| Crystal | Space group | Theory | Total IR intensity [km/mol] |
|---|---|---|---|
| F4 In2 O2 Zn1 | P4_2/mnm | ML-r2SCAN | 3218 |
| Gd2Ni2O5 | Pna21 | ML-r2SCAN+U and HSE06 | 5763 |
| Al2 Ca1 Ge2 O8 | C2/c | ML-r2SCAN | 7848 |
| Al2 Mg3 Se6 | R3 | ML-r2SCAN+rVV10 and r2SCAN | 3277 |
| Ag3 Al2 Ga1 Se3 Te3 | P-1 | ML-r2SCAN | 2537 |
| SrDy2PdO5 | P4/mbm | ML-r2SCAN | 7000 |
| Ac2 O3 | Ia-3 | ML-r2SCAN | 4202 |
| F4 Na1 Sc1 | P2_1/c | ML-r2SCAN | 1842 |
| Br4 Cs2 Zn1 | Pnma | ML-r2SCAN | 451 |
| Cu1 F6 Os1 | P-1 | ML-PBEsol+U | 2198 |
| Cl4 Li2 Pt1 | P4/mmm | ML-r2SCAN+rVV10 and r2SCAN | 1072 |
| Ba2 Ca1 O6 Te1 | Fm-3m | ML-r2SCAN+U and HSE06 | 6868 |
| F6 Sn1 Zn1 | P-1 | ML-PBEsol+U | 1853 |
| Ga1 O6 Si2 Tl1 | I4_1/a | ML-r2SCAN | 6640 |
| B6 Hf4 La4 N4 O17 | P3m1 | ML-r2SCAN | 37120 |
| Ag3 Ga1 Sc2 Se6 | R3m | ML-r2SCAN+rVV10 and r2SCAN | 3620 |